ML-G0W0 with spin-orbit coupling predicts that Al₆Sb₄Te₃ (Cc, No. 9) has an estimated band gap E_g of 1.93 eV. ML-r²SCAN+rVV10 predicts that tantalum barium niobium oxide glass (Ba/(Ta+Ba+Nb) = 0.12, Nb/(Ta+Ba+Nb) = 0.09) (remark: a learned potential made the glass) has a ρ of 7.05 g/cm³. ML-r2SCAN meta-GGA predicts that LaNb₇Al₃P₃O₃₁ (Pc, No. 7) (remark: without LO-TO splitting) has a top zone-centre optical mode of 1105 cm-1. ML-G0W0 with spin-orbit coupling predicts that PtSi₃C₄ (Pmc2₁, No. 26) has an estimated band gap E_g of 1.34 eV. ML-r²SCAN+rVV10 with HSE06 band edges gives the MgTiO₃(0001)/W(110) interface an E_c − E_F at the interface of 0.63 eV. ML-r2SCAN meta-GGA gives glassy Fe–Hf–Ni (76 at.% Fe, 12 at.% Hf and 12 at.% Ni) (remark: a learned potential made the glass) a ρ of 9.12 g/cm³. ML-RPBE gives a (112̄0)-oriented surface of CsThCl₆ (R3̄, No. 148) an energy of sulfur adsorption with the revised Perdew–Burke–Ernzerhof (RPBE) functional of 1.16 eV. ML-r2SCAN meta-GGA gives Al₂WO₆ (P3̄1m, No. 162) a static dielectric constant ε_0 of 22.8.